Machine-learning estimates, not calculations

## Fm-3m SnTe(111) on I222 Ag2BaSnS4(010)
estimated r2SCAN+rVV10 results
W_sep: 0.39 J m⁻²

## monoclinic Nb6C5(11-1)/CsCl-type TiTc(100) interface
estimated r2SCAN+rVV10 results
W_sep: 5.13 J m⁻²

## Ir(001) on a Hf-terminated SrHfO3(101) substrate
estimated r2SCAN+rVV10 results
remark: this method failed a lab check: a work of adhesion's change between two substrates
W_sep: 1.93 J m⁻²

## Fm-3m Cu(100) on R3c LiTaO3(11-20)
estimated r2SCAN+rVV10 results
remark: this method failed a lab check: work of separation
W_sep: 1.01 J m⁻²

## cubic GaN(110)/rhombohedral CdCN2(01-12) interface
estimated r2SCAN+rVV10 results
W_sep: 0.89 J m⁻²

## C11b TaNi2(110)/cubic LaB6(111) interface
estimated r2SCAN+rVV10 results
W_sep: 3.01 J m⁻²

## Fdd2 Sr3As4(010) on F-43m GaP(100)
estimated r2SCAN+rVV10 results
W_sep: 0.98 J m⁻²

## B2 TmTl(100)/tetragonal Ba2CaWO6(110) interface
estimated r2SCAN+rVV10 results
remark: this method failed a lab check: work of separation
W_sep: 2.55 J m⁻²